None of the values below was calculated or measured; each is a machine-learned estimate of what the named method would yield. Some random noise has been added.

For substitutional beryllium at the interface that Si (110) forms with EuSi$_2$ (remark: an idealized interface), the interfacial dopant segregation energy expected from estimated r²SCAN is about -2.6 eV.
For the interfacial segregation energy of aluminum on the Si sublattice at the interface of Sn (white tin) on Si (100) (remark: an idealized interface), estimated r²SCAN yields -1.3 eV.
Modelling one gold atom in an interstitial position at the plane of contact between TiB and Si (110) (remark: an idealized interface) with estimated r²SCAN, one finds that the dopant segregation energy (best interface site relative to the semiconductor interior, negative if the interface is preferred) is about -2.3 eV.
Estimated r²SCAN puts the bulk-to-interface transfer energy (dopant energy at the best interface site minus that in the semiconductor) for substitutional beryllium placed at the YSn$_3$-on-Ge (100) interface (remark: an idealized interface) at -1.0 eV.
The dopant segregation energy (positive if the dopant prefers the semiconductor interior to every interface site) for interstitial sodium at the NiGe/Si (111) interface (remark: an idealized interface), according to estimated r²SCAN, is -1.0 eV.
At the estimated r²SCAN level, the interface segregation energy (lowest-energy interface site minus semiconductor bulk site) for interstitial titanium placed at the PtGa$_2$-on-Si (111) interface (remark: an idealized interface) is -2.0 eV.
